| Formula | Space group | Method | Density [g/cm³] |
|---|---|---|---|
| Ca-La-Cu compound CaLa₁₂Cu₆ | Im3̄ | ML-r2SCAN meta-GGA | 5.91 |
| Lu2NbO5 | Immm | ML-r2SCAN+rVV10 | 8.00 |